About these data: all values are estimated by a machine-learned model of the named method and are neither calculated nor measured. Some random noise has been added.

In this work, the defect-defect binding energy for a defect pair in rutile SnO2 with substitutional La on the Sn site next to a single Bi atom replacing O (remark: all defects neutral) at the ML-predicted HSE06 level is 1.8 eV.
For β-Ga2O3 with the C_i defect sitting right next to a single Sb atom replacing O, the neutral binding energy (referenced to the two isolated neutral defects, positive if pairing is favoured) expected from ML-predicted HSE06 is about 0.08 eV.
Within ML-predicted HSE06, the pair binding energy (neutral charge states, negative if unbound) for the Sb_F substitutional defect in the first coordination shell of a single Mo interstitial in CaF2 comes to 4.32 eV.
The table lists the ML-predicted HSE06 binding energy (separated minus paired, all defects neutral) for the nearest-neighbour pair of a single As atom replacing O and one C atom in place of a host La atom in La2O3 (P-3m1) as about 2.6 eV.
The neutral-pair binding energy that ML-predicted HSE06 assigns to the nearest-neighbour configuration of the F_O substitutional defect and Te substituting for O in Ga2O3 (C2/m) is -0.65 eV.
